Please note that all values here are machine-learned estimates of the indicated method's results, not actual calculations or measurements. Some random noise has been added.

When rutile SnO2 with Si substituting for O sitting right next to the Mo interstitial is treated with surrogate HSE06, the association energy (energy released on pairing, with all species neutral) is 1.66 eV.
The surrogate r2SCAN functional places the dopant segregation energy for Y3Ge5 on Si(111) with an interstitial Pd atom at the interface (remark: an idealized interface) at about -0.8 eV.
Using surrogate HSE06, we find that the association energy (energy released on pairing, with all species neutral) for the Li_Sr substitutional defect next to a single Ag interstitial in SrTiO3 is 5.0 eV.
Applied to GaSb with Cl on the Sb sublattice sitting right next to the V_Ga defect, surrogate HSE06 gives the binding energy (cost of moving the two defects far apart, all species neutral) as 1.9 eV.
Our surrogate HSE06 estimate of the pair binding energy for the nearest-neighbour pair of the S_O substitutional defect and Bi substituting for O in LaAlO3 (R-3c) (remark: all defects neutral) is 1.03 eV.
Turning to the CuZn(110)/CoSi2(111) (fluorite structure) boundary decorated with a sheet density of 1.2e15 C atoms per cm² (remark: this method has passed no lab check, and failed one on pairs that react), the surrogate r2SCAN+rVV10 work of separation (relaxed, with the impurity staying on whichever surface gives the lower energy) amounts to 1.6 J/m².
In the surrogate HSE06 description of BeO with N at a site normally held by O sitting right next to a single As atom replacing O, the neutral-pair binding energy is 2.1 eV.
The predicted interstitial binding energy (relative to the existing neutral cluster and a distant neutral interstitial, positive if bound) for an extra S atom between lattice sites bound to a dopant-vacancy complex of composition Ge3V in silicon, using surrogate HSE06, is 5.2 eV.
If you need the relaxed interfacial work of separation for Al2O3(0001) (corundum structure) coated with Ag(001), with S at an areal density of 6.1 nm^-2 at the boundary (remark: this method failed a lab check: a work of adhesion's change between two substrates), surrogate r2SCAN+rVV10 gives 0.73 J/m2.
The value we adopt for the surrogate r2SCAN+rVV10 film-substrate work of separation (including relaxation, with the impurity remaining on the surface where it is more stable) of the Au(001)-on-scheelite-type CaWO4(001) interface carrying S at an areal density of 3.7 nm^-2 (remark: this method failed a lab check: a work of adhesion's change between two substrates) is 0.6 J/m².
Modelling an interstitial Au atom at the buried interface of Pt (fcc)-covered Si(110) (remark: an idealized interface) with surrogate r2SCAN, one finds that the bulk-to-interface segregation energy is -2.93 eV.
[surrogate r2SCAN] The dopant segregation energy (best interface site relative to the semiconductor interior, negative if the interface is preferred) for one Ta atom in an interstitial position at the plane of contact between Gd5Si3 (relaxed from COD 1533596) and Ge(111) (remark: an idealized interface) is -4.0 eV.
We consider Mo(110) on C-ended W2C(110) (ζ-Fe2N structure) with 5.0e14 atoms/cm² of F where the two meet (remark: this method has passed no lab check, and failed one on pairs that react), for which the surrogate r2SCAN+rVV10 interfacial work of separation is about 2.2 J/m².
